According to ML-HSE06 hybrid DFT, substitutional Br on the Se site in AsSe2 (C2) (remark: further charges may be stable) has a (0/+) level relative to the valence band maximum of 1.11 eV.
At the ML-r2SCAN+rVV10 with HSE06 band edges level, substitutional Ni on the Bi site in Li4Y3BiSe8 (R-3m) (remark: further charges may be stable) shows a (0/+) level relative to the valence band maximum of 0.35 eV.
At the ML-HSE06 hybrid DFT level, a Se vacancy in ordered Sc2Se0.5S2.5 (C2/m) (remark: further charges may be stable) shows a (0/+) level relative to the valence band maximum of 0.91 eV.
According to ML-r2SCAN+rVV10 with HSE06 band edges, substitutional F on the Pa site in PaIrSn (F-43m) (remark: further charges may be stable) has a (0/+) level relative to the valence band maximum of 0.21 eV.
According to ML-HSE06 hybrid DFT, N on O's site in Cd5OS4 (I-4m2) (remark: further charges may be stable) has a (0/+) level relative to the valence band maximum of 0.44 eV.
At the ML-HSE06 hybrid DFT level, substitutional Te on the As site in ordered GaAs0.875P0.125 (F-43m) (remark: further charges may be stable) shows a (0/+) level relative to the valence band maximum of 1.52 eV.
According to ML-r2SCAN with HSE06 band edges, Nb on Ti's site in Hf3Ti4GeO16 (Pn-3) (remark: further charges may be stable) has a (0/+) level relative to the valence band maximum of 3.78 eV.
At the ML-DD-RSH-CAM level, a Se-on-S antisite in AgSbSeS (Pnma) (remark: further charges may be stable) shows a (0/+) level relative to the valence band maximum of 0.05 eV.
According to ML-HSE06 hybrid DFT, a native O interstitial in Li5AsO (P2_1/m) (remark: further charges may be stable) has a (0/+) level relative to the valence band maximum of 0.01 eV.
At the ML-r2SCAN+rVV10 with HSE06 band edges level, Se on P's site in SrLaPSe (R3m) (remark: further charges may be stable) shows a (0/+) level relative to the valence band maximum of 1.46 eV.
According to ML-HSE06 hybrid DFT, substitutional S on the As site in IrAs3 (Im-3) (remark: further charges may be stable) has a (0/+) level relative to the valence band maximum of 0.09 eV.
According to ML-r2SCAN with HSE06 band edges, the H interstitial in Ca(SeGeN)2 (C2/c) (remark: further charges may be stable) has a (0/+) level relative to the valence band maximum of 2.10 eV.
According to ML-HSE06 hybrid DFT, a S vacancy in TeS2 (R-3m) (remark: further charges may be stable) has a (0/+) level relative to the valence band maximum of 0.76 eV.
According to ML-HSE06 hybrid DFT, substitutional As on the O site in Li9Ag3P4O16 (I-42m) (remark: further charges may be stable) has a (0/+) level relative to the valence band maximum of 1.14 eV.
According to ML-DD-RSH-CAM, a native O interstitial in X1-La2SiO5 (remark: further charges may be stable) has a (0/+) level relative to the valence band maximum of 1.93 eV.
At the ML-DD-RSH-CAM level, substitutional Al on the Mg site in CaMg(AsO4)F (C2/c) (remark: further charges may be stable) shows a (0/+) level relative to the valence band maximum of 7.50 eV.
According to ML-r2SCAN+rVV10 with HSE06 band edges, F on Se's site in PAsSe3 (C2/m) (remark: further charges may be stable) has a (0/+) level relative to the valence band maximum of 0.61 eV.
According to ML-r2SCAN with HSE06 band edges, a Cd-on-Cu antisite in Cu2CdSiO4 (Pmn2_1) (remark: further charges may be stable) has a (0/+) level relative to the valence band maximum of 1.56 eV.
At the ML-HSE06 hybrid DFT level, a S vacancy in BaYAgSe2S (Cmcm) (remark: further charges may be stable) shows a (0/+) level relative to the valence band maximum of 0.94 eV.
At the ML-HSE06 hybrid DFT level, a P vacancy in HgP2 (P2_1/c) (remark: further charges may be stable) shows a (0/+) level relative to the valence band maximum of 0.32 eV.
At the ML-r2SCAN with HSE06 band edges level, the H interstitial in BaWO4-II (remark: further charges may be stable) shows a (0/+) level relative to the valence band maximum of 3.89 eV.
At the ML-HSE06 hybrid DFT level, interstitial H in HgZn2Se3 (Cc) (remark: further charges may be stable) shows a (0/+) level relative to the valence band maximum of 1.42 eV.
According to ML-r2SCAN+rVV10 with HSE06 band edges, a native O interstitial in Zr(IO3)4 (P-1) (remark: further charges may be stable) has a (0/+) level relative to the valence band maximum of 1.49 eV.
According to ML-HSE06 hybrid DFT, a native S interstitial in Ti2Ir2SnS (I-42d) (remark: further charges may be stable) has a (0/+) level relative to the valence band maximum of 0.51 eV.
According to ML-r2SCAN with HSE06 band edges, N on O's site in ScCuO2 (P63/mmc) (remark: further charges may be stable) has a (0/+) level relative to the valence band maximum of 0.29 eV.
According to ML-HSE06 hybrid DFT, substitutional La on the Hg site in AgHg2AlTe4 (I-42m) (remark: further charges may be stable) has a (0/+) level relative to the valence band maximum of 0.96 eV.
According to ML-DD-RSH-CAM, Si vacancy in Cs2LuYSi2S8 (P1) (remark: further charges may be stable) has a (0/+) level relative to the valence band maximum of 1.64 eV.
According to ML-r2SCAN with HSE06 band edges, substitutional O on the N site in YAl7N8 (Cm) (remark: further charges may be stable) has a (0/+) level relative to the valence band maximum of 4.25 eV.
At the ML-r2SCAN with HSE06 band edges level, substitutional F on the O site in cuprite Cu2O (remark: further charges may be stable) shows a (0/+) level relative to the valence band maximum of 0.50 eV.
According to ML-HSE06 hybrid DFT, an O-on-Cd antisite in Cd4OSe3 (Pmm2) (remark: further charges may be stable) has a (0/+) level relative to the valence band maximum of 0.53 eV.
According to ML-HSE06 hybrid DFT, a K-on-In antisite in ordered KAl0.5In0.5O2 (P-3m1) (remark: further charges may be stable) has a (0/+) level relative to the valence band maximum of 0.59 eV.
At the ML-r2SCAN with HSE06 band edges level, a P vacancy in chalcopyrite-type BeSiP2 (remark: further charges may be stable) shows a (0/+) level relative to the valence band maximum of 1.05 eV.